Machine-learning estimates, not calculations

formula	method	remark	interface separation energy [J m⁻²]
Pm-3m LaMg(111) on R-3m B(10-11)	ML-r2SCAN+rVV10	this method failed a lab check: work of separation	3.21
Pmmn Cu3Al(021) on Pm-3m ScAl3(100)	ML-r2SCAN+rVV10	-	2.73
P63/mmc AuSn(0001) on F-43m BAs(111)A	ML-r2SCAN+rVV10	this method failed a lab check: work of separation	1.91
YCu5 (0001) grown on Ti2O (0001)	ML-r2SCAN+rVV10	-	4.24
Ag3Sn (100) grown on Ba3P4 (010)	ML-r2SCAN+rVV10	this method failed a lab check: work of separation	0.86
TiGa3 (001) grown on Al (100)	ML-r2SCAN+rVV10	-	2.76
Ir3Ge7 (110) grown on cubic CsPbBr3 (110)	ML-r2SCAN+rVV10	this method failed a lab check: work of separation	0.85
TbHg (100) grown on Be2C (111)	ML-r2SCAN+rVV10	this method failed a lab check: work of separation	1.68
P63/mmc MoTe2(0001) on I4/mmm Ba2ZrO4(001)	ML-r2SCAN+rVV10	-	0.37
Au (111) grown on LaOF (100)	ML-r2SCAN+rVV10	this method failed a lab check: work of separation	0.72
LaSn3 (111) grown on CaAgP (0001)	ML-r2SCAN+rVV10	this method failed a lab check: work of separation	0.85
YNi2 (100) grown on NbAs2 (20-1)	ML-r2SCAN+rVV10	-	2.99
Fm-3m LiBr(100) on Fm-3m CaO(100)	ML-r2SCAN+rVV10	-	0.36
Cd (0001) grown on WS2 (0001)	ML-r2SCAN+rVV10	this method failed a lab check: work of separation	0.4
Lu (10-10) grown on Ta3B2 (110)	ML-r2SCAN+rVV10	-	4.44
tetragonal MoO2 (001) grown on Rb2TeCl6 (100)	ML-r2SCAN+rVV10	this method failed a lab check: work of separation	0.51